Estimated by a model fitted to DFT

| Crystal | Method | Remark | Work of separation [J/m²] |
|---|---|---|---|
| Ta<sub>5</sub>B<sub>6</sub>(010)/Cs(110) junction | ML-r²SCAN+rVV10 | - | 1 |
| Fm-3m RbI(100) on Pnma GeSe(001) | ML-r²SCAN+rVV10 | - | 0.2 |
| Ni<sub>2</sub>Si(001)/Cu(110) junction | ML-r²SCAN+rVV10 | - | 4.2 |
| Na(110) on a Ti-terminated Ti<sub>5</sub>Si<sub>3</sub>(0001) (Mn5Si3 structure) substrate | ML-r²SCAN+rVV10 | this method has passed no lab check, and failed one on pairs that react | 1.1 |
| V<sub>6</sub>C<sub>5</sub>(0001)/PtCoO<sub>2</sub>(0001) junction | ML-r²SCAN+rVV10 | - | 6.7 |
| Ba<sub>2</sub>ZrO<sub>4</sub>(001)/Na<sub>3</sub>AgO<sub>2</sub>(110) junction | ML-r²SCAN+rVV10 | - | 0.8 |
| Ca<sub>3</sub>SiO(110)/CeO<sub>2</sub>(111) junction | ML-r²SCAN+rVV10 | - | 1.5 |
| bcc W(111)/KCl(100) junction | ML-r²SCAN+rVV10 | this method failed a lab check: work of separation | 0.5 |
| Mo<sub>3</sub>Ge(100)/HfGeO<sub>4</sub>(001) junction | ML-r²SCAN+rVV10 | this method failed a lab check: work of separation | 1.8 |
| Pt(111) on a WB(110) (α-MoB structure) substrate | ML-r²SCAN+rVV10 | this method has passed no lab check, and failed one on pairs that react | 4.3 |
| I-4 ZnIn2Se4(001) on I4/mmm Ba3In2O6(001) | ML-r²SCAN+rVV10 | - | 0.9 |
| NbC(100)/Ba<sub>4</sub>As<sub>2</sub>O(001) junction | ML-r²SCAN+rVV10 | this method failed a lab check: work of separation | 0.8 |
| Rh(111) on a N-terminated Ta<sub>2</sub>N(0001) (ε-Fe2N structure) substrate | ML-r²SCAN+rVV10 | this method has passed no lab check, and failed one on pairs that react | 2.9 |
| TmAu(111)/BaSnO<sub>3</sub>(110) junction | ML-r²SCAN+rVV10 | this method failed a lab check: work of separation | 2.8 |
| TiGe<sub>2</sub>(010)/ZrNi<sub>3</sub>(10-10) junction | ML-r²SCAN+rVV10 | - | 3.5 |
| LaNbO<sub>4</sub>(22-1)/YOF(01-12) junction | ML-r²SCAN+rVV10 | - | 1.7 |
| Bi<sub>2</sub>Se<sub>3</sub>(0001)/ThCu<sub>2</sub>P<sub>2</sub>(10-11) junction | ML-r²SCAN+rVV10 | - | 0.7 |
| Lu<sub>2</sub>SiO<sub>5</sub>(10-1)/TiO<sub>2</sub>(110) [P4<sub>2</sub>/mnm] junction | ML-r²SCAN+rVV10 | - | 1 |
| AlB2-type YSi<sub>2</sub>(10-10)/Mo<sub>3</sub>Ga(110) junction | ML-r²SCAN+rVV10 | - | 4.7 |
| Ru<sub>7</sub>B<sub>3</sub>(0001)/Bi<sub>2</sub>Te<sub>2</sub>Se(0001) junction | ML-r²SCAN+rVV10 | this method failed a lab check: work of separation | 2.4 |
| P63/mmc PtSn(10-11) on Pm-3m Ti3AlC(100) | ML-r²SCAN+rVV10 | - | 3.8 |
| YB<sub>2</sub>(10-11)/InGaO<sub>3</sub>(0001) junction | ML-r²SCAN+rVV10 | this method failed a lab check: work of separation | 2.6 |
| YB<sub>4</sub>(001)/Cu<sub>2</sub>ZnSiTe<sub>4</sub>(110) junction | ML-r²SCAN+rVV10 | this method failed a lab check: work of separation | 1.9 |
| CuAlSe<sub>2</sub>(110)/InI(111) junction | ML-r²SCAN+rVV10 | - | 0.5 |
| TiC(100)/LaSn<sub>3</sub>(100) junction | ML-r²SCAN+rVV10 | - | 1.6 |
| Pm(0001)/BeO<sub>2</sub>H<sub>2</sub>(001) junction | ML-r²SCAN+rVV10 | this method failed a lab check: work of separation | 0.9 |
| BaNbO<sub>3</sub>(110)/Sr<sub>2</sub>NBr(0001) junction | ML-r²SCAN+rVV10 | this method failed a lab check: work of separation | 0.6 |
| Ce(111) on a V-terminated VB<sub>2</sub>(0001) (aluminium diboride structure) substrate | ML-r²SCAN+rVV10 | this method has passed no lab check, and failed one on pairs that react | 3.3 |
| CeO<sub>2</sub>(111)/Mg<sub>2</sub>Ge(111) junction | ML-r²SCAN+rVV10 | - | 1.2 |
| Ni(100)/Ge(110) junction | ML-r²SCAN+rVV10 | this method failed a lab check: work of separation | 3.6 |
| LiZn(100)/SrTiO<sub>3</sub>(100) junction | ML-r²SCAN+rVV10 | this method failed a lab check: work of separation | 1.6 |
| Li(111)/WSe<sub>2</sub>(0001) junction | ML-r²SCAN+rVV10 | this method failed a lab check: work of separation | 0.8 |